Estimated by a model fitted to DFT

- wurtzite GaN (P63mc), Mn on the Ga sublattice and the Cu_i defect side by side: ML-predicted HSE06 complex binding energy for total charge +1 0.84 eV
- m-HfO2, interstitial Li with the Nb-on-Hf substitution as its nearest neighbour: ML-estimated HSE06 binding energy (positive if they attract) (Nb_Hf(-1) + Li_i(-1) → Nb_Hf–Li_i(-2)) 0.12 eV
- α-Al2O3, Ti at a site normally held by Al in the first coordination shell of Be at a site normally held by Al: ML-HSE06 binding energy (positive if they attract) (Be_Al(-1) + Ti_Al(0) → Be_Al–Ti_Al(-1)) 0.21 eV
- wurtzite AlN, 1NN complex of Fe on the Al sublattice with the Mg-on-Al substitution: estimated HSE06 E_B (neutral) 0.5 eV